Surrogate-model predictions

| formula | method | remark | interfacial work of separation [J/m2] |
|---|---|---|---|
| Pm-3n Mo3Si(100) on Pnma NiGe(001) | ML-r²SCAN+rVV10 | - | 3.48 |
| film of Pnma Ru2Si(001) on I4/mcm dicobalt boride (101) | ML-r²SCAN+rVV10 | - | 4.12 |
| film of Fm-3m copper(100) on Immm Sr2PdO3(001) | ML-r²SCAN+rVV10 | this method failed a lab check: work of separation | 0.9 |
| film of P63/mmc Ti2AlN(0001) on P-3m1 barium magnesium niobate (0001) | ML-r²SCAN+rVV10 | this method failed a lab check: work of separation | 1.86 |